# Surrogate-model predictions (not simulated directly)

Q: What does ML-r2SCAN give for amorphous Ta69B31 (remark: a learned potential made the glass)?
A: The formation energy E_f is -0.21 eV/atom.

Q: What does ML-r²SCAN+rVV10 give for amorphous As43Te57 (at.%) (remark: a learned potential made the glass)?
A: The formation energy E_f is 0.13 eV/atom.